# Learned estimates of DFT results for materials that may not exist

| Compound | Space group | System | Method | Remark | Result |
|---|---|---|---|---|---|
| Al8Au5S2Si2 | P-4m2, #115 | - | ML-DFT-r2SCAN | - | rigidity modulus 32 GPa |
| Bi (bismuth) | R-3m, #166 | dilute Cu solute | ML-r2SCAN+rVV10 | - | dissolution energy from the elemental solute 1.6 eV |
| amorphous Si31.2Al5.1O51N12.7 | - | - | ML-r2SCAN with HSE06's shift | a learned potential made the glass; this method failed a lab check | predicted optical band gap E_g from the Tauc plot 5.9 eV |
| Be2Fr2H12NiRb2 | Fm-3m, #225 | - | ML-DFT-r2SCAN | without LO-TO splitting | highest optical phonon frequency at Γ 2265 cm⁻¹ |
| As3CoFe3O16P | P-1, #2 | - | ML-DFT-HSE06 | - | predicted E_g 3.4 eV |
| monolayer SnSe2 on NiAl(110) | - | - | ML-r2SCAN+rVV10 | - | rigid work of separation 4.5 J m⁻² |
| Ag3Au2Sr13Zn9 | P4/mmm, #123 | - | ML-DFT-r2SCAN | - | Drude plasma energy ħΩ_p 4.2 eV |
| 6H SiC (10-10)/LaRh (010) interface | - | - | ML-r2SCAN+rVV10 | this method failed a lab check | interfacial work of separation 3.1 J m⁻² |
| ZrRh3 (111)/BiOI (001) interface | - | - | ML-r2SCAN+rVV10 | this method failed a lab check | interfacial work of separation 0.9 J m⁻² |
| PtSb on InAlP2(110) | - | - | ML-DFT-r2SCAN | - | interfacial energy 0.5 J m⁻² |
| Pd2P2O7 (palladium pyrophosphate) | C2/m, #12 | (001) surface, from the bulk band edges | ML-r2SCAN+U | - | E_vac − E_VBM 7.1 eV |
| Cd3S2Te | Fdd2, #43 | Cl_S | ML-DFT-HSE06 | further charges may be stable | (+1/0) defect level above the top of the valence band 1.7 eV |
| P41212 SiO2(100) on P43212 SiO2(001) | - | - | ML-r2SCAN+rVV10 with HSE06 band edges | - | valence-band edge of the film above that of the substrate 0.2 eV |
| BaCa2S3 | P-3m1 | interstitial Ca | ML-DFT-HSE06 | further charges may be stable | (+1/0) defect level above the top of the valence band 3.1 eV |
| amorphous Ge69Sr31 oxynitride with 10% N | - | - | ML-DFT-r2SCAN | a learned potential made the glass | formation energy -2.2 eV atom⁻¹ |
| 1L PtSe2 supported on PdTe2 | - | - | ML-r2SCAN+rVV10 with HSE06 band edges | this method failed a lab check | Schottky barrier Φ_n 0.7 eV |